In place of calculations or measurements, all entries below give a machine-learned model's estimate of what the named method would yield. Some random noise has been added.

System: the nearest-neighbour configuration of substitutional Ge on the La site and substitutional Y on the La site in hexagonal La2O3; functional: ML-HSE06; neutral-state binding energy: 0.65 eV.
In the case of interstitial Sc and the S_Se substitutional defect side by side in zinc-blende ZnSe, the pair binding strength (energy by which the neutral pair lies below its separate neutral constituents) from ML-HSE06 is 0.6 eV.
The short answer is that the ML-HSE06 binding energy for Al at an interstitial site in the first coordination shell of Bi on the O sublattice in GeO2 (P42/mnm) (remark: all defects neutral) is 0.09 eV.
In the ML-HSE06 description of interstitial Na adjacent to one N atom in place of a host S atom in bulk 2H-WS2, the binding energy (drop in energy from two distant neutral defects to one neutral pair) is 2.4 eV.
According to ML-HSE06, the binding energy (neutral pair relative to its separate neutral parts, positive if bound) for Cl substituting for S adjacent to an adsorbed Li atom in monolayer WS2 equals 0.9 eV.
The value we adopt for the ML-HSE06 defect binding energy (pair and separate parts all uncharged, positive means bound) of Ge occupying one Hf site adjacent to As substituting for O in hafnon, HfSiO4 is 2.1 eV.
At the ML-HSE06 level, the pair binding energy for an extra vanadium atom between lattice sites and an interstitial O atom side by side in rutile TiO2 (remark: all defects neutral) is 3.0 eV.
Applied to the nearest-neighbour pair of one Hf atom in place of a host Ge atom and Cd on the Ge sublattice in GeO2 (P3121), ML-HSE06 gives the pairing energy (isolated neutral defects minus neutral pair, positive if bound) as about 0.59 eV.
If you need the pair stabilization energy (energy saved by combining two neutral defects into a neutral complex) for the first-neighbour pair formed by the N-on-O substitution and a single Sc interstitial in ZrO2 (P21/c), ML-HSE06 gives 3.9 eV.
ML-HSE06 predicts the pairwise binding energy for one F atom in place of a host Se atom paired with one Fe atom in an interstitial position at nearest-neighbour distance in WSe2 (P63/mmc) (remark: all defects neutral) to be 0.7 eV.
The ML-HSE06 binding energy (drop in energy from two distant neutral defects to one neutral pair) for substitutional Ag on the Zr site and Sb occupying one Zr site in adjacent positions in the HfZrO4 lattice is 3.8 eV.
When one As atom in place of a host Mo atom directly beside the Cl_S substitutional defect in bulk 2H-MoS2 is treated with ML-HSE06, the binding energy (neutral pair relative to its separate neutral parts, positive if bound) is about 1.92 eV.
For one Li atom in place of a host In atom immediately neighbouring the Zr_i defect in InP (F-43m), the pair dissociation energy (energy needed to split the neutral pair into isolated neutral defects) at the ML-HSE06 level of theory is 2.35 eV.
The short answer is that the ML-HSE06 defect-defect binding energy for one Fe atom in place of a host Si atom as a nearest neighbour of Re substituting for Si in ZrSiO4 (I41/amd) (remark: all defects neutral) is about 0.8 eV.
ML-HSE06 predicts the binding energy (cost of moving the two defects far apart, all species neutral) for Y at a site normally held by Sn and one Mn atom in place of a host Sn atom on neighbouring sites in litharge-type SnO to be 0.45 eV.
ML-HSE06 predicts the binding energy for Sc substituting for In adjacent to the Ti_i defect in InGaAs2 (remark: all defects neutral) to be 0.24 eV.
We consider one Br atom in place of a host O atom and substitutional Ta on the Sc site on neighbouring sites in bixbyite Sc2O3, for which the ML-HSE06 binding energy (drop in energy from two distant neutral defects to one neutral pair) is about -1.2 eV.
For the nearest-neighbour pair of an extra C atom between lattice sites and the Se-on-P substitution in zinc-blende InP, ML-HSE06 gives the binding energy (energy released when two neutral defects form a neutral pair) as 1.09 eV.
